These calculated values have been blurred a little, so none is exact

o-HfO2 [Pca21], single Ti atom replacing Hf in the first coordination shell of the Hf vacancy
functional: approximate HSE06
remark: the host may rearrange around Ti_Hf–v_Hf(0); Ti_Hf–v_Hf can rearrange into a lower defect; v_Hf(0) can rearrange into a lower defect; the host may rearrange around v_Hf(0); v_Hf can rearrange into a lower defect
reaction energy gain for Ti_Hf(0) + v_Hf(0) → Ti_Hf–v_Hf(0): 0.42 eV

α-Al2O3, La_Al substitution next to substitutional Mg on the Al sublattice
functional: approximate HSE06
association energy for La_Al(+1) + Mg_Al(-1) → La_Al–Mg_Al(0): 1.09 eV

HfZrO4 [Pc], F on O's site next to Sc on Hf's site, an ordered alloy
functional: approximate HSE06
complex binding energy with E_F at the conduction band's bottom: -0.2 eV

diamond cubic Si [Fd-3m], nearest-neighbour pair of Ga at a site normally held by Si and Au substituting for Si
functional: approximate HSE06
binding energy (positive if they attract) (Au_Si(+1) + Ga_Si(-1) → Au_Si–Ga_Si(0)): 1.17 eV

monoclinic ZrO2, Si_Zr substitutional defect paired with Mg occupying one Zr site at nearest-neighbour distance
functional: approximate HSE06
remark: the host may rearrange around Mg_Zr–Si_Zr(0)
transition level above valence band (0/-2): 2.08 eV